Estimates for ideal, clean interfaces

[surrogate r2SCAN+rVV10] GdAlO3(110) (Pnma) with a V2C(010) (Pbcn) overlayer (remark: this method failed a lab check: work of separation): work of separation (WoS) = 2.82 J m-2
[surrogate r2SCAN+rVV10] P6/mmm SrAg5(0001) on Im-3m V(100): work of separation (WoS) = 2.85 J m-2